Neural-network predictions for materials that may not exist (not calculations)

[ML-r2SCAN] Zn3Ta on amorphous HfO2 (remark: a learned potential made the glass; this method failed a lab check): effective work function of the metal on the dielectric = 3.79 eV
[ML-r2SCAN] crystalline Ta3Pb in contact with SiO2 (remark: a learned potential made the glass; this method failed a lab check): effective work function of the metal on the dielectric = 4.10 eV
[ML-r2SCAN] Cd3Pt in contact with HfO2, with 4.5 interfacial O atoms per nm² (remark: a learned potential made the glass; this method failed a lab check): effective work function of the metal on the dielectric = 5.10 eV
[ML-r2SCAN] PdPt on amorphous HfSiO4 (remark: a learned potential made the glass; this method failed a lab check): effective work function of the metal on the dielectric = 5.26 eV
[ML-r2SCAN] Mo3Au in contact with Al2O3 (remark: a learned potential made the glass; this method failed a lab check): effective work function of the metal on the dielectric = 4.30 eV
[ML-r2SCAN] Hf3Sr in contact with Al2O3, with 7 interfacial O atoms per nm² (remark: a learned potential made the glass; this method failed a lab check): effective work function of the metal on the dielectric = 3.08 eV
[ML-r2SCAN] Tl3W in contact with Al2O3, with 4.5 interfacial O atoms per nm² (remark: a learned potential made the glass; this method failed a lab check): effective work function of the metal on the dielectric = 4.57 eV
[ML-r2SCAN] CoCd on amorphous ZrO2 (remark: a learned potential made the glass; this method failed a lab check): effective work function of the metal on the dielectric = 3.87 eV
[ML-r2SCAN] V3Ba in contact with SiO2 (remark: a learned potential made the glass; this method failed a lab check): effective work function of the metal on the dielectric = 2.87 eV
[ML-r2SCAN] crystalline AgY in contact with HfO2 (remark: a learned potential made the glass; this method failed a lab check): effective work function of the metal on the dielectric = 3.35 eV
[ML-r2SCAN] crystalline Ta3MoC4 in contact with Al2O3 (remark: a learned potential made the glass; this method failed a lab check): effective work function of the metal on the dielectric = 3.97 eV
[ML-r2SCAN] Mg3Ni in contact with HfO2 (remark: a learned potential made the glass; this method failed a lab check): effective work function of the metal on the dielectric = 3.28 eV